Estimates, from a fitted model

# ML-estimated transverse velocity [mm/μs]; ML-estimated rigidity modulus [GPa]; ML-estimated thermal conductivity λ [W/(m K)]; ML-estimated melting point T_m [K]; ML-estimated characteristic Debye temperature [K]
Fe₀.₉Ni₀.₁, 2.96 68 54 1600 421
ZnSi2BeP4, 4.61 63 25.1 1800 554
CeAs₅O₁₄, 2.76 34.2 3.47 1100 373
Ho₂Rb₃I₆Cl₃, 1.32 7.5 0.481 950 124
FeEr₆Te₂, 1.93 32.9 1.14 1600 194
Ag₃EuI₃Cl₃, 1.13 6.9 0.396 710 115
LiBr0.8Cl0.2, 2.19 16.9 1.34 810 276